Machine-learning estimates, not calculations

zinc-blende GaSb, 1NN complex of a single Se atom replacing Sb with substitutional K on the Ga site by ML-HSE06 → fixed-charge binding energy (q = +1) 0.9 eV
Si2N2O (space group Cmc21), Cl substituting for N paired with a vacancy on the O site by surrogate HSE06 (remark: shallow levels aren't counted) → +2/+1 charge-state transition energy above the VBM 3.46 eV
2H-WSe2, Li_W substitutional defect immediately neighbouring C on the Se sublattice by surrogate HSE06 → complex binding energy, C_Se(0) + Li_W(-1) → C_Se–Li_W(-1) 1 eV
β-Ga2O3, N_O-Te_O complex by ML-estimated HSE06 (remark: shallow levels aren't counted) → transition level below conduction band (+5/+4) 3.66 eV
Al2O3 (space group C2/m), +2 state of Si in interstitial configuration, θ-phase by ML-r2SCAN → migration energy 0.99 eV
GaAs (space group F-43m), Cu(i) carrying total charge +2, zinc-blende by ML-r2SCAN → migration barrier 0.4 eV
monoclinic HfO2, Ni at an interstitial site and one Ca atom in place of a host Hf atom on neighbouring sites by ML-HSE06 (remark: shallow levels aren't counted) → -1/-2 ionization level above the VBM 3.84 eV
diamond (C), Re on C's site next to interstitial F by surrogate HSE06 (remark: shallow levels aren't counted) → +2/+1 level relative to the VBM 1.66 eV
zinc-blende ZnS, nearest-neighbor pair of W at a Zn site and Ca in place of one Zn atom by ML-HSE06 (remark: shallow levels aren't counted) → transition level for +1/0 relative to the VBM 2.08 eV
Ta (space group Im-3m), diffusing F interstitials, bcc by surrogate r2SCAN → migration barrier 0.74 eV
β-Si3N4, single Sr atom replacing Si as a nearest neighbour of La occupying one Si site by ML-predicted HSE06 → pair binding energy at total charge +1 1.33 eV
rutile GeO2, Be atom at an interstitial site beside As at an O site by ML-HSE06 → binding energy associated with As_O(+5) + Be_i(+2) → As_O–Be_i(+7) -2.25 eV